Estimates, from a fitted model

Columns: ML-estimated atomic volume [Å³/atom]; ML-estimated ΔH_f [eV/atom]; ML-estimated Debye temperature [kelvins]; ML-estimated melting point [kelvin]
CaCu2GeS4 | 20 -0.91 310 1200
LiC3 | 10.0 0.05 570 1200
K3GdSi2Te7 | 35 -0.91 149 1000
Gd5Sn3 | 29 -0.81 219 2000
CuH4CoS4N4O8 | 11.9 -0.61 302 580
CsH3C2S3 | 19.3 -0.27 170 460
Tb5Fe2B6 | 14.9 -0.52 401 1800
FeGeP3O11 | 12.2 -2.24 523 1200